# Surrogate-model predictions for materials that may not exist (not simulated directly)

When Mg3WO6 (space group P2_1/c) is calculated with ML-r²SCAN, the average phonon wavenumber is 388 1/cm. When BaLaAu2 (space group Amm2) is calculated with ML-r²SCAN, the DOS at EF with SOC is 0.79 per eV per atom. We ran ML-r2SCAN+U on VZnGa4SbMoO12 (space group C2) (at 300 K) and found that its 100 × τ_4ph⁻¹/τ_total⁻¹ for heat-carrying modes is 6.6. We ran ML-r²SCAN on RuAg3Fe4 (space group Pmmm) and found that its spin polarization P at the Fermi energy is -40 %. We ran ML-r2SCAN+U on Cu2Mg3O5 (space group Ibam) and found that its Ranganathan–Ostoja-Starzewski anisotropy index is 0.36. We ran ML-r2SCAN+U+rVV10 on LiCa3RuMoO9 (space group Pa-3) and found that its maximum local magnetic moment is 1.52 μB. When Mg2Zn4CuTe4AuSe4 (space group I-42m) (at 300 K) is calculated with ML-r²SCAN, the 100 × τ_4ph⁻¹/τ_total⁻¹ for heat-carrying modes is 25.3. When a film of ZnSe(110) on BaMg2P2(10-11) is calculated with ML-r2SCAN+rVV10 with HSE06 band edges, the conduction band discontinuity ΔEc (positive if higher in ZnSe) is -0.01 eV.